Machine-learning estimates, not calculations

ML-HSE06 run on monoclinic ZrO2 (P21/c), Li at a site normally held by Zr and the Ta-on-Zr substitution on neighbouring sites finished: energy lowering upon pairing, Li_Zr(-3) + Ta_Zr(+1) → Li_Zr–Ta_Zr(-2) = 0.77 eV
ML-HSE06 run on zinc-blende GaP (F-43m), first-neighbour pair formed by substitutional Te on the P site and a single Be interstitial finished: binding energy (positive if they attract) (between neutral defects) = 0.26 eV
surrogate HSE06 run on bixbyite Sc2O3, Te on O's site next to interstitial H finished: reaction energy gain for Te_O(0) + H_i(-1) → Te_O–H_i(-1) = 0.41 eV
ML-predicted HSE06 run on Ge-I, Si at a site normally held by Ge directly beside the Be_i defect finished: binding energy (Fermi level at the valence band's top) = -0.03 eV
ML-estimated HSE06 run on β-Ga2O3, molybdenum replacing a gallium atom paired with a zirconium atom occupying a gallium site finished: binding energy (positive if they attract) (Mo_Ga(+2) + Zr_Ga(+1) → Mo_Ga–Zr_Ga(+3)) = -0.67 eV
ML-predicted HSE06 run on monoclinic HfO2, La replacing a Hf atom paired with a Si atom occupying an O site finished: complex binding energy, La_Hf(-1) + Si_O(+4) → La_Hf–Si_O(+3) = 1.65 eV
ML-estimated HSE06 run on wurtzite GaN, empty Ga lattice site adjacent to one Be atom in an interstitial position finished: equilibrium binding energy at the valence band's top = 1.38 eV
estimated HSE06 run on cubic diamond (C), F interstitial with a single Mg atom replacing C as its nearest neighbour finished: neutral binding energy = 4.57 eV
estimated HSE06 run on cubic BAs (F-43m), Br_As substitutional defect in the first coordination shell of one N atom in place of a host As atom finished: defect-pair binding energy for Br_As(0) + N_As(-1) → Br_As–N_As(-1) = 0.66 eV
estimated HSE06 run on rutile SnO2 (P42/mnm), extra, interstitial Be atom next to a N atom at an interstitial site finished: binding energy (positive if they attract) (Fermi level at the valence band's top) = -1.51 eV
surrogate HSE06 run on rhombohedral LaAlO3 (R-3c), nearest-neighbour configuration of Si substituting for La and Nb on the Al sublattice finished: energy lowering upon pairing, Nb_Al(0) + Si_La(-1) → Nb_Al–Si_La(-1) = 0.98 eV
surrogate HSE06 run on α-quartz SiO2, 1NN complex of one K atom in an interstitial position with the Cr_i defect finished: energy lowering upon pairing, Cr_i(-1) + K_i(+1) → Cr_i–K_i(0) = 1.96 eV
surrogate HSE06 run on zinc-blende ZnS, extra Mn atom between lattice sites immediately neighbouring the P-on-Zn substitution finished: binding energy (positive if they attract) (P_Zn(+1) + Mn_i(+2) → P_Zn–Mn_i(+3)) = -0.45 eV
surrogate HSE06 run on SiGe, ordered as zinc blende (the real alloy is random), Sb on the Si sublattice as a nearest neighbour of Al occupying one Si site finished: binding energy in the neutral charge state = 1.36 eV
ML-predicted HSE06 run on bixbyite In2O3, nearest-neighbor pair of an Y_In substitution and C replacing an O atom finished: reaction energy gain for C_O(+4) + Y_In(0) → C_O–Y_In(+4) = -0.2 eV
ML-predicted HSE06 run on 3C-SiC, Sn on the C site paired with a Cl interstitial finished: pair binding energy at total charge +3 = -0.18 eV